# Approximate values from a learned model for possibly hypothetical materials (not simulated directly)

When Li$_{4}$Zn$_{7}$Sn$_{6}$Sb$_{10}$ [R3m] is calculated with ML-r²SCAN, the isotopically pure average lattice thermal conductivity at 300 K (r2SCAN, BTE) is 1.3 W/(m·K). We ran ML-r²SCAN on CaNi$_{2}$Sb [P2$_{1}$/m] and found that its intraband plasma frequency is 3.6 eV. When In(101) on LiAlO2(100) (γ-LiAlO2 structure) is calculated with ML-r²SCAN+rVV10 with HSE06 band edges, the electron barrier height is 2.1 eV. We ran ML-r²SCAN with HSE06 band edges on a nickel-on-zirconium substitution (Ni$_{Zr}$) in BaZrO$_{3}$ [Pm-3m] (remark: further charges may be stable) and found that its acceptor ionization energy (0/−) is 1.5 eV.